A fitted model's guesses for materials that may not exist (not first-principles results)

[ML-r2SCAN with HSE06 band edges] CaH2 [Pnma], Cr on Ca's site, in the growth that favours it most (remark: further charges may be stable): energy of defect formation with the Fermi level at the gap centre = 1.95 eV
[ML-r2SCAN with HSE06 band edges] CaTiN2 [P4/nmm], Ca vacancy defect (Vac_Ca), growth conditions most conducive to defect formation (remark: further charges may be stable): energy of defect formation with the Fermi level at the gap centre = 3.37 eV